The numbers that follow are not calculations or measurements: all are machine-learned estimates of what the specified method would give. Some random noise has been added.

Q: What is the ML-predicted r2SCAN interface segregation energy (lowest-energy interface site minus semiconductor bulk site) for Al substituting for Si at the boundary between Si(110) and a film of Cu (remark: an idealized interface)? A: -1.4 eV.
With ML-predicted r2SCAN, the dopant segregation energy (positive if the dopant prefers the semiconductor interior to every interface site) for the YIr2/Ge(110) heterointerface hosting the C_i defect (remark: an idealized interface) is about -2.49 eV.
ML-predicted r2SCAN | Sb on the Si sublattice sitting between the Ir (fcc) film and the Si(110) surface (remark: an idealized interface) | interfacial segregation energy | about -1.2 eV
At the ML-predicted r2SCAN+rVV10 level, the relaxed work of separation (cost per unit area of detaching the film, with the impurity on the more favourable face) for a layer of TiN(001) on a substrate of Ti-ended 211 MAX-type Ti2AlC(0001) with S impurities at 1.0e15 cm⁻² sandwiched between them (remark: this method has passed no lab check, and failed one on pairs that react) is about 1.6 J/m2.
System: a single H interstitial as a nearest neighbour of substitutional S on the O site in SiO2 (P3221); functional: ML-predicted HSE06; complex binding energy (sum of the two neutral formation energies minus that of the neutral pair): 0.1 eV.
